To the reader: each result here is what a machine-learned model estimates the named functional would give, not a calculation or measurement. Some random noise has been added.

Turning to VSi2 on Ge(111) with Te occupying one Ge site at the interface (remark: an idealized interface), the ML-estimated r2SCAN interfacial segregation energy (energy at the preferred interface site, taking the semiconductor interior as zero) amounts to -2.0 eV.
In the ML-estimated r2SCAN description of a substitutional C atom at an interface site in the amorphous Sc0.6La0.4O1.5/Si(001) stack (remark: an idealized interface; a learned potential made the glass), the best-site segregation energy (interface minus semiconductor interior) is -0.94 eV.
The value we adopt for the ML-estimated r2SCAN best-site segregation energy (interface minus semiconductor interior) of a single Co interstitial at an interface site in the Al (fcc)/SiGe(110) stack (remark: an idealized interface) is about -2.1 eV.
Q: What is the ML-estimated r2SCAN segregation energy (minimum dopant energy over interface sites minus its energy within the semiconductor) for B on the Si sublattice placed at the V (bcc)-on-SiGe(001) interface (remark: an idealized interface)? A: about -0.7 eV.
According to ML-estimated r2SCAN, the bulk-to-interface transfer energy (dopant energy at the best interface site minus that in the semiconductor) for the Pt_i defect sitting between the Pt film and the Si(111) surface (remark: an idealized interface) equals -2.3 eV.
Our ML-estimated r2SCAN estimate of the interface segregation energy (referenced to the dopant inside the semiconductor, negative if the best interface site attracts it) for a substitutional B atom at the interface that Si(001) forms with NiGe (remark: an idealized interface) is about -0.9 eV.
With ML-estimated r2SCAN, the segregation energy (dopant energy at the best interface site minus that inside the semiconductor) for amorphous Y2O3 on SiGe(001) with the F_i defect at the interface (remark: an idealized interface; a learned potential made the glass) is about -2.6 eV.
For the segregation energy (dopant energy at the best interface site minus that inside the semiconductor) of interstitial B at the Ir2Si (Co2Si type)/Si(110) interface (remark: an idealized interface), ML-estimated r2SCAN yields -3.9 eV.
When an interstitial F atom at the interface of Ge(001) with an overlayer of amorphous Al0.8Y0.2O1.5 (remark: an idealized interface; a learned potential made the glass) is treated with ML-estimated r2SCAN, the dopant segregation energy (positive if the dopant prefers the semiconductor interior to every interface site) is -1.89 eV.
Density functional theory with ML-estimated r2SCAN puts the segregation energy (minimum dopant energy over interface sites minus its energy within the semiconductor) for a single Hf interstitial at the plane of contact between amorphous Lu2O3 and Ge(001) (remark: an idealized interface; a learned potential made the glass) at about -5.9 eV.
The dopant segregation energy (positive if the dopant prefers the semiconductor interior to every interface site) that ML-estimated r2SCAN assigns to the H_i defect located at the SiGe(001)/Sc3Si5 (AlB2 type with ordered vacancies) boundary (remark: an idealized interface) is -1.5 eV.
According to ML-estimated r2SCAN, the dopant segregation energy (best interface site relative to the semiconductor interior, negative if the interface is preferred) for a substitutional As atom at the buried interface of Mo3Si-covered SiGe(110) (remark: an idealized interface) equals -0.82 eV.
We consider an extra Cl atom between lattice sites sitting between the Pt3Pb (relaxed from COD 1523554) film and the Si(001) surface (remark: an idealized interface), for which the ML-estimated r2SCAN segregation energy per dopant atom is -3.3 eV.
Based on ML-estimated r2SCAN, the segregation energy per atom (most stable interface position minus a position inside the semiconductor) for a substitutional In atom placed at the YIn3-on-Ge(111) interface (remark: an idealized interface) is estimated at -0.9 eV.
